Calculated results with some random noise added

Task: estimate the approximate HSE06 result for Sc on the Hf sublattice as a nearest neighbour of the Y-on-Hf substitution in ferroelectric orthorhombic HfO2 (remark: the host may rearrange around Sc_Hf–Y_Hf(0)).
Answer: transition level above valence band (0/-2) 1.13 eV

Task: estimate the approximate HSE06 result for a nearest-neighbor pair of N on the O site and substitutional Ge on the Y sublattice in cubic Y2O3 in Ia-3 (remark: Ge_Y–N_O(+5) may not be converged).
Answer: transition level above valence band (+5/+4) 0.81 eV

Task: estimate the approximate HSE06 result for a complex of Se occupying one Si site and H at an interstitial site at nearest-neighbour separation in silicon.
Answer: +1/0 ionization level above the VBM 1.4 eV

Task: estimate the approximate HSE06 result for Hf occupying one Si site adjacent to Zr at a site normally held by Si in α-quartz SiO2 in P3221.
Answer: ε(+1/0) − E_V 0.6 eV

Task: estimate the approximate HSE06 result for Sr at a site normally held by Zr with the H_i defect as its nearest neighbour in m-ZrO2.
Answer: transition level above valence band (-1/-3) 4.45 eV

Q: What does approximate HSE06 give for a lithium interstitial beside gallium at an arsenic site in zinc-blende GaAs?
A: The +1/0 level relative to the VBM is 0.42 eV.

Task: estimate the approximate HSE06 result for Ca on Ga's site next to N on O's site in beta-Ga2O3 in C2/m (remark: Ca_Ga–N_O(+1) has rearranged away from the named sites; the host may rearrange around Ca_Ga–N_O(+1)).
Answer: +3/+1 ionization level above the VBM 1.59 eV

Q: What does approximate HSE06 give for a N atom occupying an O site in bixbyite In2O3 in Ia-3 (remark: N_O(+5) may not be converged)?
A: The transition level above valence band (+5/+4) is 0.24 eV.